Estimates, from a fitted model

Columns: ML-estimated band gap [electron-volts]; ML-estimated formation enthalpy [eV/atom]
InPd₃O₅: 0.66 -0.96
Cd₁.₈₅Zn₀.₁₅SnSe₄: 1.54 -0.58
GeBiSe: 0.31 -0.24
La₂NaPO₆: 5.70 -3.30
SiPdC2: 1.37 0.15
Nd₀.₅₂Tm₀.₄₈VO₄: 3.54 -3.16
BaDy2Mn0.21B0.79O5: 3.32 -3.46
Zn₀.₅₃Cd₀.₄₇S: 2.91 -0.90
Ca3Si0.34Ge0.66O: 0.82 -1.70
Dy0.9Lu0.1NbO4: 4.82 -3.44
Cd0.07In0.93S0.06As0.94: 0.58 -0.29
Si₀.₅₇Ge₀.₄₃: 1.00 -0.04
Co₁.₅Fe₀.₅BAs₃S₁₂: 1.73 -0.28
La₂Mn₁.₉₄Pb₀.₀₆Se₂O₃: 1.43 -2.51
Hg₉As₅Br₆: 1.68 -0.33
Ni0.6Ca0.4O: 3.52 -2.09